Learned estimates of DFT results for known or invented materials.

F-43m ZnTe(110) on P63/mmc ZrNi3(10-11) | ML-r2SCAN+rVV10 (remark: this method failed a lab check) | interface separation energy 2.24 J m⁻²
amorphous Al0.8La0.2O1.5 gate dielectric on AlGaAs2 | ML-r2SCAN with hybrid band edges (remark: a learned potential made the glass; this method failed a lab check) | Ec(Al0.8La0.2O1.5) - Ec(AlGaAs2) 1.57 eV
Mn4Si3(111) slab (space group I-43d) | ML-r2SCAN meta-GGA | workfunction 4.31 eV
Fe76Co6P18 glass | ML-r2SCAN meta-GGA (remark: a learned potential made the glass) | formation energy per atom -0.10 eV per atom
NaInUCl6 (space group C2/m) | ML-r2SCAN+rVV10 | heat of formation -1.88 eV per atom
Dy3SiLa2(103) slab (space group Immm) | ML-RPBE | ΔE_N (RPBE) -2.71 eV
HfZr6TeC3 (space group R-3m) | ML-r2SCAN+rVV10 | estimated E_gap 0.00 eV
Na3OCl(110) [Pm-3m] on top of HfO2(110) [Pca2_1] | ML-r2SCAN+rVV10 with HSE06 band edges | Ev(Na3OCl) - Ev(HfO2) 0.55 eV
HfC/Si(110) | ML-r2SCAN with HSE06 band edges (remark: this method failed a lab check) | Schottky barrier Φn 0.42 eV
SrMoO4 (strontium molybdate) (space group I4_1/a), (101) facet | ML-RPBE | ΔE_H (RPBE) 0.95 eV
ZnYSb (space group R-3m) | ML-HSE06 hybrid DFT | estimated E_gap 0.00 eV
BaSr2Zn2 (space group P4/nmm) | ML-r2SCAN+rVV10 | estimated E_gap 0.00 eV
In2NbO5 (space group C2/c) | ML-r2SCAN meta-GGA | bulk modulus B0 155 GPa
BL ZnAu2S4 (SG #160) | ML-r2SCAN+rVV10 (remark: this method failed a lab check) | separation work 0.340 J m⁻²
KMg3Al8 (space group P3m1) | ML-r2SCAN meta-GGA | estimated E_gap 0.00 eV
Al0.5625Ga0.4375As0.0625Sb0.9375/Mg0.4375Cd0.5625Se heterojunction, strained to AlSb (001) | ML-HSE06+SOC (remark: this method failed a lab check) | Ec(Cd0.5625Mg0.4375Se) - Ec(Al0.5625Ga0.4375As0.0625Sb0.9375) -0.70 eV